ML estimates for possibly hypothetical materials (not calculations).

Calculations on ordered GeTe0.75Se0.25 (R-3m, rhombohedral) with ML-r²SCAN+rVV10 yield a G-modulus of 29 GPa.

Calculations on CsRbLi2F4 (P42/mcm) with ML-HSE06 yield a predicted bandgap energy of 8.3 eV.

With ML-r²SCAN, we obtain for MgV2(PO4)2(OH)2 (P-1) (at 300 K) a lattice thermal conductivity κ_pure of isotopically pure material of 7 W/(m·K).

With ML-r²SCAN+rVV10, we obtain for monolayer BiOI/Rh(111) a work of separation without relaxation of 0.8 J/m2.

Calculations on Mn3GaC on a Si(001) substrate with ML-r²SCAN with HSE06 band edges (remark: this method failed a lab check) yield an n-SBH of 0.4 eV.

Calculations on Ca23Zr4VO32 (Cmmm) with ML-HSE06 yield a high-frequency dielectric constant ε_∞ of 3.4.

With ML-r²SCAN, we obtain for Ba3Ag on amorphous SiO2 (remark: a learned potential made the glass) an ideal work of separation with unrelaxed surfaces of 2.7 J/m2.

Calculations on SnInSrH (P2/c, monoclinic) with ML-HSE06 with spin-orbit coupling where it matters, over all directions yield a CBM effective mass of 0.21 m0.

With ML-HSE06, we obtain for Al0.41Y0.33Si0.14Sc0.12O1.57 glass (remark: a learned potential made the glass) a predicted band gap including tail states of 5.4 eV.

With ML-r²SCAN with HSE06's shift, we obtain for Si0.71Hf0.11Zn0.09Al0.09O1.86 glass (remark: a learned potential made the glass; this method failed a lab check) a predicted band gap energy by the Tauc method of 6.2 eV.

With ML-r²SCAN with HSE06 band edges, we obtain for ScB2 on GaP(110) (remark: this method failed a lab check) an n-SBH of 1.1 eV.

With ML-r²SCAN+rVV10, we obtain for orthorhombic ZnCl2(010) on a cubic HfW2(111) substrate (remark: this method failed a lab check) a work of separation per unit area of 2.4 J/m2.